CaLaNO in R3m was studied in ML-HSE, where its ε∞ equals 5.1.